Estimates for ideal, clean interfaces

formula; functional; remark; work of separation [J m⁻²]
hexagonal Co(10-10) with a tetragonal Gd2BiO2(103) overlayer; estimated r²SCAN+rVV10; -; 2.11
tetragonal ScVO4(100) with a hexagonal PtSn(10-11) overlayer; estimated r²SCAN+rVV10; this method failed a lab check: work of separation; 0.66
P4/mmm FePd(001) on P42/nmc Nb4O5(100); estimated r²SCAN+rVV10; -; 3.92
cubic PtP2(100) with a cubic TiN(100) overlayer; estimated r²SCAN+rVV10; this method failed a lab check: work of separation; 2.25
Pm-3m CoAl(100) on P63/mmc LaSeF(10-12); estimated r²SCAN+rVV10; this method failed a lab check: work of separation; 2.36
HfO2(100) [Pca21] with a cubic YbPd(110) overlayer; estimated r²SCAN+rVV10; this method failed a lab check: work of separation; 1.62
orthorhombic ZnO2H2(001) with a trigonal BaMg2Bi2(10-11) overlayer; estimated r²SCAN+rVV10; -; 1.14
film of Ni(001) on Sc-terminated ScB2(0001); estimated r²SCAN+rVV10; this method has passed no lab check, and failed one on pairs that react; 4.49